ML estimates for real and hypothetical materials:

We ran ML-r²SCAN on BaMgCa2Sb2Cl2 (#156) and found that its bulk modulus is 30.9 GPa.